Machine-learning estimates, not calculations

Antimony hopping between interstitial positions in bulk 2H-WSe₂ (+1 charge state) was studied in ML-r2SCAN meta-GGA, where its migration barrier equals 1.19 eV. Within estimated HSE06 hybrid DFT, interstitial Cl next to interstitial H in wurtzite GaN (P63mc) is found to have a pairing energy (Clᵢ⁻ + Hᵢ⁺ ⇌ (Clᵢ–Hᵢ)⁰, energy cost of separating the pair) of 1.45 eV. Vacancy-assisted diffusion of substitutional scandium on titanium sites in TiN was studied in estimated r2SCAN meta-GGA, where its migration barrier equals 3.86 eV. Within ML-estimated HSE06 hybrid DFT, the gold-nitrogen pair (Au_Si–Nᵢ) in Si (remark: shallow levels aren't counted) is found to have a (0/-) defect level above the top of the valence band of 0.73 eV. Within estimated HSE06 hybrid DFT, the magnesium-magnesium pair (MgZr–MgZr) in zircon (ZrSiO₄) (remark: shallow levels aren't counted) is found to have a (2-/3-) defect level above the top of the valence band of 1.78 eV. Within estimated HSE06 hybrid DFT, Sc on Hf's site next to interstitial O in HfZrO4 (Pc) (an ordered alloy) (remark: shallow levels aren't counted) is found to have a (-/3-) defect level above the top of the valence band of 2.46 eV. Vacancy-assisted diffusion of substitutional zirconium on zinc sites in ZnSe (-2 charge state) was studied in surrogate r2SCAN meta-GGA, where its migration barrier equals 1.7 eV. The rhenium-tin pair (ReIn–SnZn) in InGaZnO₄ (P2/m) (ordered alloy phase) was studied in ML-estimated HSE06 hybrid DFT, where its pairing energy (neutral pair from neutral constituents, energy cost of separating the pair) equals 0.16 eV. The selenium-zirconium pair (SeN–ZrSi) in beta-Si₃N₄ was studied in surrogate HSE06 hybrid DFT, where its pairing energy (neutral pair from neutral constituents, energy cost of separating the pair) equals 1.58 eV. Within estimated HSE06 hybrid DFT, the carbon-lithium pair (Cᵢ–Liᵢ) in α-quartz SiO₂ is found to have a pairing energy (Fermi energy at mid-gap, energy cost of separating the pair) of 0.49 eV. Molybdenum hopping between interstitial positions in InP (+2 charge state) was studied in ML-predicted r2SCAN meta-GGA, where its migration barrier equals 1.27 eV. Within surrogate HSE06 hybrid DFT, B on Si's site next to Re on C's site in 4H-SiC (P63mc) is found to have a pairing energy (B_Si⁻ + Re_C²⁺ ⇌ (B_Si–Re_C)⁺, energy cost of separating the pair) of 2.5 eV. Within ML-predicted HSE06 hybrid DFT, the hafnium-cobalt pair (Hf_Ge–Coᵢ) in alpha-quartz GeO₂ (P3₁21) is found to have a pairing energy (Fermi energy at mid-gap, energy cost of separating the pair) of 0.22 eV. The scandium-hydrogen pair (Sc_Ga–Hᵢ) in GaP was studied in ML-predicted HSE06 hybrid DFT, where its pairing energy (Sc_Ga⁰ + Hᵢ⁺ ⇌ (Sc_Ga–Hᵢ)⁺, energy cost of separating the pair) equals 0.35 eV. Within ML-estimated HSE06 hybrid DFT, the hydrogen-lithium pair (Hᵢ–Liᵢ) in m-HfO₂ is found to have a pairing energy (neutral pair from neutral constituents, energy cost of separating the pair) of 3.36 eV. Mg on C's site next to interstitial F in C (Fd-3m) was studied in surrogate HSE06 hybrid DFT (remark: shallow levels aren't counted), where its (-/2-) defect level above the top of the valence band equals 3.91 eV. Within ML-HSE06 hybrid DFT, the silicon-vacancy pair (SiTe–VTe) in CdTe is found to have a pairing energy (neutral pair from neutral constituents, energy cost of separating the pair) of 1.95 eV. Ge migration by the interstitial mechanism in GaSb (F-43m) (zinc-blende, charge +2) was studied in ML-HSE06 hybrid DFT, where its migration barrier equals 1.19 eV. The indium-zirconium pair (InSn–ZrSn) in cassiterite (SnO₂) was studied in surrogate HSE06 hybrid DFT (remark: shallow levels aren't counted), where its (+/0) defect level above the top of the valence band equals 0.24 eV. Within ML-estimated HSE06 hybrid DFT, germanium hopping between interstitial positions in tetragonal SnO (neutral) is found to have a migration barrier of 0.74 eV. Within ML-estimated HSE06 hybrid DFT, the titanium-silicon pair (Ti_Si–Siᵢ) in sinoite (Si₂N₂O) is found to have a pairing energy (neutral pair from neutral constituents, energy cost of separating the pair) of 1.67 eV. Within ML-predicted HSE06 hybrid DFT, Mn on Mg's site next to interstitial H in MgO (Fm-3m) is found to have a pairing energy (neutral pair from neutral constituents, energy cost of separating the pair) of 1.44 eV. Within ML-r2SCAN meta-GGA, copper hopping between interstitial positions in hexagonal La₂O₃ (-1 charge state) is found to have a migration barrier of 0.74 eV. A vacancy of As next to interstitial Li in zinc-blende GaAs (F-43m) was studied in ML-estimated HSE06 hybrid DFT, where its pairing energy (V_As⁺ + Liᵢ⁺ ⇌ (V_As–Liᵢ)²⁺, energy cost of separating the pair) equals 0.24 eV.